Read every value below as a machine-learned estimate of what the stated method would give, not as a calculation or measurement. Some random noise has been added.

Evaluating the separation energy per unit area (after relaxation, impurity kept on the side that minimizes the energy) for Au(111) on Mo-ended Mo2B(001) (CuAl2 structure) with O at 0.88 monolayer coverage between them (remark: not checked against measurements) with ML-estimated r2SCAN gives 0.1 J/m2.
For one Cu atom in place of a host Ca atom paired with a single Li interstitial at nearest-neighbour distance in CaF2 (Fm-3m) (remark: all defects neutral), the defect-defect binding energy at the ML-estimated HSE06 level of theory is 7.09 eV.
ML-estimated HSE06 complex binding energy (sum of the two neutral formation energies minus that of the neutral pair) for one Pt atom in an interstitial position next to a single Mg atom replacing Ge in SiGe (F-43m): about 3.7 eV.
For a system consisting of Be occupying one Si site sitting between the amorphous Hf0.6Mg0.4O1.6 film and the Si(001) surface (remark: an idealized interface; a learned potential made the glass), the ML-estimated r2SCAN segregation energy (dopant energy at the best interface site minus that inside the semiconductor) is -1.1 eV.
ML-estimated HSE06 pair binding energy for the W_i defect as a nearest neighbour of one Cd atom in place of a host Cu atom in cuprite Cu2O (remark: all defects neutral): 1.6 eV.
